Estimates for ideal, clean interfaces

With surrogate r²SCAN+rVV10, we obtain for FeB-type ZrGe(110) grown on L12 CuAu₃(100) a W_sep of 2.64 J m-2.

With surrogate r²SCAN+rVV10, we obtain for B2 TiTc(100) grown on cubic PdCu₃(110) a W_sep of 3.78 J m-2.

With surrogate r²SCAN+rVV10, we obtain for P6422 TaSi2(10-10) on C2/c Nb2O5(001) (remark: this method failed a lab check: work of separation) a W_sep of 1.97 J m-2.

Calculations on I4/mmm Bi2O2Se(103) on Pm-3m CsPbBr3(110) with surrogate r²SCAN+rVV10 yield a W_sep of 0.39 J m-2.

Calculations on P6/mmm TaB2(0001) on P63/mmc Nd(0001) with surrogate r²SCAN+rVV10 yield a W_sep of 4.18 J m-2.

With surrogate r²SCAN+rVV10, we obtain for cubic LaPb₃(100) grown on cubic ScAl₃(111) a W_sep of 1.67 J m-2.

With surrogate r²SCAN+rVV10, we obtain for bcc Mo(110) grown on hexagonal BN(0001) (remark: this method failed a lab check: work of separation) a W_sep of 1.15 J m-2.

Calculations on tetragonal Zr₅Te₄(110) grown on trigonal Ti₂O(0001) with surrogate r²SCAN+rVV10 yield a W_sep of 2.3 J m-2.